Estimates from a network trained on simulations for materials that may not exist (not simulated directly):

Calculations on Zr-Mg-O glass (cation ratio Zr:Mg = 91:9) with ML-r²SCAN+rVV10 (remark: a learned potential made the glass) yield a density of 5.4 g/cc. With ML-r²SCAN+rVV10, we obtain for amorphous Si64Al21Sr15 oxide (remark: a learned potential made the glass) a density of 2.7 g/cc. With ML-DFT (r2SCAN), we obtain for B-Co-Fe glass (36 at.% Co and 24 at.% Fe, balance B) (remark: a learned potential made the glass) a density of 7.4 g/cc. With ML-r²SCAN+rVV10, we obtain for amorphous Si45Y41Ir14 oxynitride with 20% N (remark: a learned potential made the glass) a density of 4.7 g/cc. With ML-r²SCAN+rVV10, we obtain for Si-Ti-Zr-Hf-O glass (cation ratio Si:Ti:Zr:Hf = 32:27:24:17) (remark: a learned potential made the glass) a density of 4.6 g/cc. Calculations on S-Se-Ga glass (36 at.% Se and 26 at.% Ga, balance S) with ML-r²SCAN+rVV10 (remark: a learned potential made the glass) yield a density of 3.7 g/cc. With ML-r²SCAN+rVV10, we obtain for silicon yttrium tantalum niobium oxide glass (Si0.53Y0.27Ta0.16Nb0.04O1.965) (remark: a learned potential made the glass) a density of 4.2 g/cc. With ML-DFT (r2SCAN), we obtain for N-Ni-B glass (18 at.% Ni and 10 at.% B, balance N) (remark: a learned potential made the glass) a density of 3.9 g/cc. Calculations on SiYBiON glass (20 at.% Si, 17.9 at.% Y, 4.7 at.% Bi, 24.1 at.% O and 33.3 at.% N) with ML-r²SCAN+rVV10 (remark: a learned potential made the glass) yield a density of 4.7 g/cc. With ML-DFT (r2SCAN), we obtain for glassy Co-Cr-B (23 at.% Cr and 15 at.% B, balance Co) (remark: a learned potential made the glass) a density of 7.9 g/cc. Calculations on amorphous Ge29As7Te64 with ML-r²SCAN+rVV10 (remark: a learned potential made the glass) yield a density of 5.4 g/cc. Calculations on amorphous Ga55Al32Zr13 oxide with ML-r²SCAN+rVV10 (remark: a learned potential made the glass) yield a density of 4.6 g/cc. Calculations on niobium hafnium lanthanum oxide glass (Nb0.51Hf0.3La0.19O2.16) with ML-r²SCAN+rVV10 (remark: a learned potential made the glass) yield a density of 6.2 g/cc. Calculations on aluminum tantalum hafnium oxide glass (Al0.48Ta0.44Hf0.08O1.98) with ML-r²SCAN+rVV10 (remark: a learned potential made the glass) yield a density of 6.2 g/cc. Calculations on Te-Se-Mg glass (33 at.% Se and 5 at.% Mg, balance Te) with ML-r²SCAN+rVV10 (remark: a learned potential made the glass) yield a density of 5.3 g/cc. With ML-r²SCAN+rVV10, we obtain for amorphous Al44La32Lu24 oxide (remark: a learned potential made the glass) a density of 5.8 g/cc.